formula; method; areal energy density of the interface [J/m^2]
ScNiSi on Ge(110); ML-DFT (r2SCAN); 0.52
Au2Bi on an AlN(10-10) substrate; ML-DFT (r2SCAN); 1.71
Zr3In on a H-terminated diamond(111) substrate; ML-DFT (r2SCAN); 0.42
NbAu2 on a GaP(001) substrate; ML-DFT (r2SCAN); 1.12
Mo3Si on a 4H-SiC(0001) substrate; ML-DFT (r2SCAN); 2.24
FeB4 on a Si(001) substrate, with interfacial W; ML-DFT (r2SCAN); 1.36
Er5Si3 on an AlN(0001) substrate; ML-DFT (r2SCAN); 1.53
ZrC on a CdSe(000-1) substrate; ML-DFT (r2SCAN); -0.23
VGe2 on GaN(10-10); ML-DFT (r2SCAN); 1.64
Pd on a ZnO(0001) substrate; ML-DFT (r2SCAN); 1.33
TiAl2 on a ZnO(0001) substrate; ML-DFT (r2SCAN); -3.22
Er5Si3 on a Si(110) substrate; ML-DFT (r2SCAN); 0.62
CrB on ZnO(0001); ML-DFT (r2SCAN); 1.71
ScIn3 on a 4H-SiC(0001) substrate; ML-DFT (r2SCAN); 1.30
ScH2 on an AlGaN2(10-10) substrate; ML-DFT (r2SCAN); 0.20
Ti2Pd3 on an AlAs(001) substrate; ML-DFT (r2SCAN); 0.53
TiNi3 on an AlSb(001) substrate; ML-DFT (r2SCAN); 0.96
MnB on ZnO(10-10); ML-DFT (r2SCAN); 2.75
VCo2Ga on a Ga2AsP(001) substrate; ML-DFT (r2SCAN); 1.53
V2B3 on an AlN(000-1) substrate; ML-DFT (r2SCAN); 3.09
MnSi on an InAs(110) substrate; ML-DFT (r2SCAN); 2.10
SrGe on a SiGe(110) substrate; ML-DFT (r2SCAN); 0.58
ZrMo2 on a GaN(0001) substrate; ML-DFT (r2SCAN); -1.31
LaRu2 on a ZnS(001) substrate; ML-DFT (r2SCAN); -1.87
Ir2P on GaAs(001); ML-DFT (r2SCAN); 0.94
ZrNi on a ZnSe(110) substrate; ML-DFT (r2SCAN); -0.08
RhPb2 on an O-terminated diamond(111) substrate; ML-DFT (r2SCAN); -1.72
Ni5Ga3 on ZnS(001); ML-DFT (r2SCAN); 1.16
Cu2Sb on a 6H-SiC(0001) substrate; ML-DFT (r2SCAN); 1.65
Hf5Si3 on a H-terminated diamond(001) substrate; ML-DFT (r2SCAN); 2.17
VRh on β-Ga2O3(010); ML-DFT (r2SCAN); 0.62
ZrIr2 on ZnO(0001); ML-DFT (r2SCAN); -1.81